These calculated values have been blurred a little, so none is exact

| compound | symmetry | system | method | remark | result |
|---|---|---|---|---|---|
| monoclinic hafnia | P21/c, monoclinic | nitrogen–fluorine defect pair (N_O–F_i) | approximate hybrid DFT (HSE06) | N_O–F_i(+4) can rearrange into a lower defect; the host may rearrange around N_O–F_i(+4); N_O–F_i can rearrange into a lower defect; the host may rearrange around N_O(+6); N_O(+6) may not be converged; F_i(+1) can rearrange into a lower defect; F_i can rearrange into a lower defect | E_bind (Fermi level at the host's own trapped hole's level, > 0 is attractive) 1.18 eV |
| alpha-quartz silica | P3221, trigonal | boron–hafnium defect pair (BSi–HfSi) | approximate hybrid DFT (HSE06) | the host may rearrange around B_Si–Hf_Si(+1) | E_bind (B_Si^• + Hf_Si^× ⇌ (B_Si–Hf_Si)^•, > 0 is attractive) 0.6 eV |